Machine-learning estimates, not calculations

NiAl(110) on rock salt-type VC(110) was studied in ML-predicted r2SCAN+rVV10 (remark: this method has passed no lab check, and failed one on pairs that react), where its work of separation equals 3.82 J/m².

CoSn$_{2}$(101) (I4/mcm)/ScNiSb(110) (F$\bar{4}$3m) was studied in ML-predicted r2SCAN+rVV10 (remark: this method failed a lab check: work of separation), where its work of separation equals 1.98 J/m².